Approximate values from a learned model (not calculations)

When In$_{5}$Ga$_{5}$Sn (#187) is calculated with ML-r2SCAN, the shear modulus is 9.9 GPa.
When Al5ZnFe12Ge2Rh2 (P3m1) is calculated with ML-r2SCAN, the shear modulus is 64 GPa.
We ran ML-r2SCAN on Ni$_{2}$RhTe$_{3}$ (#11) and found that its shear modulus is 17.4 GPa.
When Hf7RuO16 (Fm-3m) is calculated with ML-r2SCAN, the shear modulus is 120 GPa.
When Mn$_{3}$PdS$_{8}$ (#166) is calculated with ML-r2SCAN+rVV10, the shear modulus is 22.2 GPa.
When Zr$_{6}$CrSn$_{2}$ (#189) is calculated with ML-r2SCAN, the shear modulus is 47.5 GPa.
We ran ML-r2SCAN+rVV10 on InTe$_{5}$ (#8) and found that its shear modulus is 11.9 GPa.
When SrAl$_{3}$InSnO$_{9}$ (#62) is calculated with ML-r2SCAN+rVV10, the shear modulus is 72 GPa.
We ran ML-r2SCAN on DyTm3Hg4 (C2/m) and found that its shear modulus is 31.2 GPa.
We ran ML-r2SCAN on VGeSb (#129) and found that its shear modulus is 93 GPa.
We ran ML-r2SCAN on ZrSe2O8 (P2/c) and found that its shear modulus is 26.4 GPa.
When La2Y3Pt2 (C2/m) is calculated with ML-r2SCAN, the shear modulus is 23.0 GPa.
We ran ML-r2SCAN on AuAsS (#229) and found that its shear modulus is 21.0 GPa.
When Sr$_{2}$Eu$_{2}$Ga$_{2}$C (#141) is calculated with ML-r2SCAN+rVV10, the shear modulus is 23.6 GPa.
We ran ML-r2SCAN+rVV10 on Cs$_{2}$PtTe$_{8}$S$_{8}$ (#117) and found that its shear modulus is 7.0 GPa.
We ran ML-r2SCAN on Cs$_{2}$HfO$_{3}$ (#62) and found that its shear modulus is 16.0 GPa.